# Estimates from a network trained on simulations for real and hypothetical materials (not simulated directly)

Within ML-r²SCAN, AlFe18Ge (P-3c1) is found to have a modulus of elasticity in shear of 68 GPa.
Within ML-HSE06, a substitutional Rh impurity at the Ge site (RhGe) in K2GeSe3 (P-1, triclinic) (remark: further charges may be stable) is found to have a (0/-) level relative to the valence band maximum of 1.43 eV.
Within ML-HSE06, a substitutional N impurity at the Te site (NTe) in Zn2AlPTe2 (Cmc21, orthorhombic) (remark: further charges may be stable) is found to have a (0/-) level relative to the valence band maximum of 0.04 eV.
Within ML-HSE06, the (211) Cu2SnCO6 surface (Pca21, orthorhombic) (from the bulk band edges) is found to have an ionization potential (IP) of 7.97 eV.
Sc2V4Al3C3 (C2/c) was studied in ML-r²SCAN, where its estimated bandgap equals 0.00 eV.
Within ML-r²SCAN+rVV10, SrAg4Sb2 (R-3m) is found to have an E_f of -0.33 eV atom⁻¹.
Within ML-r²SCAN+rVV10, RbAgTeCl6 (P312, trigonal) is found to have a CBM effective mass of 1.97 m₀.
Mn2BSeO2 (Cm, monoclinic) (300 K) was studied in ML-r²SCAN, where its lattice thermal conductivity without isotope scattering equals 3.4 W/(m K).
Within ML-r²SCAN+rVV10 with HSE06 band edges, As2O5(101) [P212121] grown on MoS2(0001) [P63/mmc] is found to have a valence band offset (As2O5 relative to MoS2) of -2.80 eV.
P6/mmm LaZn5(10-10) on P-3m1 Ba5Ta4O15(0001) was studied in ML-r²SCAN+rVV10 (remark: this method failed a lab check), where its work of separation (WoS) equals 1.34 J/m².
Within ML-r²SCAN+rVV10, V(110) on WO3(001) (monoclinic tungsten trioxide structure) (remark: this method failed a lab check) is found to have an interfacial cleavage energy of 3.16 J/m².
Nd(0001) [P63/mmc] on RbErTe2(10-14) [R-3m] was studied in ML-r²SCAN+rVV10 with HSE06 band edges (remark: this method failed a lab check; 4f levels left out), where its Schottky barrier height for electrons equals 0.21 eV.
Within ML-r²SCAN, V3Sn on amorphous HfO2 with 7 O/nm² between them (remark: a learned potential made the glass) is found to have an unrelaxed interfacial separation energy per unit area of 2.45 J/m².
Nb2B3(010) [Cmcm] on TiO2(101) [I41/amd] was studied in ML-r²SCAN+rVV10 with HSE06 band edges (remark: this method failed a lab check), where its Schottky barrier height for electrons equals 0.15 eV.
Within ML-r²SCAN, La9AlSn2 (P4/mmm, tetragonal) is found to have an estimated bandgap of 0.00 eV.
LiNiCr(PO4)2 (Pmn21, orthorhombic) was studied in ML-HSE06, where its estimated bandgap equals 4.51 eV.